These calculated values have been blurred a little, so none is exact

| Compound | Symmetry | Case | Functional | Remark | Result |
|---|---|---|---|---|---|
| alpha-Al2O3 | R-3c | Hf on Al's site next to interstitial H | approximate HSE | - | transition level ε(2+/0) measured from the VBM 4.06 eV |
| monoclinic HfO2 | P21/c | In on Hf's site next to Si on Hf's site | approximate HSE | - | transition level ε(0/1-) measured from the VBM 1.5 eV |
| β-Si3N4 | P63/m | N vacancy | approximate HSE | - | transition level ε(2-/3-) measured from the VBM 5.29 eV |
| 4H-SiC | - | nearest-neighbor V_Si–B_C pair | approximate HSE | B_C–v_Si(0) can rearrange into a lower defect; B_C–v_Si(-1) can rearrange into a lower defect; B_C–v_Si can rearrange into a lower defect | transition level ε(0/1-) measured from the VBM 0.64 eV |
| β-Ga2O3 | C2/m | Li on Ga's site next to S on O's site | approximate HSE | Li_Ga–S_O(+4) has rearranged away from the named sites | transition level ε(4+/2+) measured from the VBM 2.26 eV |
| C | Fd-3m, #227 | nearest-neighbor V_C–V_C pair | approximate HSE | - | transition level ε(2+/1+) measured from the VBM 0.07 eV |
| wurtzite GaN | - | nearest-neighbor V_N–V_Ga pair | approximate HSE | - | transition level ε(1-/2-) measured from the VBM 1.6 eV |